Estimates, from a fitted model

ML-estimated atomic volume [Å³/atom]:
CaFe6Ge6 | 14.23
SrMnP$_{2}$O$_{7}$ | 12.64
Cs$_{3}$Ti$_{2}$AsTe$_{11}$ | 36.4
K$_{2}$ZnSiO$_{4}$ | 14.67
VCo2Sb | 13.53
Na$_{8}$K$_{9}$O$_{3}$N$_{3}$ | 26.7
Ba1 Co1 Li6 O4 Se1 | 12.61
Ca$_{3}$ZrSe | 31.4
Sc4BrCl6 | 24.0
Tb$_{4}$CdTe$_{5}$Br$_{3}$O$_{15}$ | 17.78
RbTa(VO$_{4}$)$_{2}$ | 16.29
Al$_{1.22}$ZnGa$_{0.78}$O$_{4}$ | 9.85
TaC2SeCl5F6 | 21.0
Sr$_{2}$NdFeO$_{5}$ | 14.46
S2O | 22.0
CrReBi$_{2}$BrO$_{8}$ | 16.52